{"compound": "N1 O2 Sc1 Zn2", "space_group": "P63mc, #186", "system": "temperature: 300", "method": "ML-r²SCAN", "isotope-pure κph at T = 300 K, averaged over directions (BTE, r2SCAN) [W/m·K]": 24}
{"compound": "CaGa2Se4", "space_group": "C2/m", "method": "ML-r2SCAN+rVV10", "shear modulus μ [GPa]": 17}
{"compound": "F6 Ga1 Sc1", "space_group": "R-3, #148", "method": "ML-r2SCAN+U", "CBM effective mass [m0]": 7}
{"compound": "Mo2C (111)/Ti (0001) interface", "method": "ML-r2SCAN+rVV10", "remark": "this method failed a lab check", "interfacial work of separation [J m-2]": 4.8}
{"compound": "Sb(0001) on Ca-ended CaZrO3(010) (orthorhombic perovskite structure)", "method": "ML-r2SCAN+rVV10", "remark": "this method failed a lab check", "interfacial work of separation [J m-2]": 0.4}
{"compound": "ML WSi2N4 on a Rh (111) electrode", "method": "ML-r2SCAN+rVV10 with HSE06 band edges", "remark": "this method failed a lab check", "Schottky barrier height for electrons [eV]": 1.4}
{"compound": "N2 Ti1 V1", "space_group": "R-3m, #166", "method": "ML-GGA-PBEsol", "resistivity ρ at 300 K [uOhm cm]": 35}
{"compound": "La15Ag2Bi3C5", "space_group": "I-42m", "method": "ML-GGA-PBEsol", "resistivity ρ at 300 K [uOhm cm]": 293}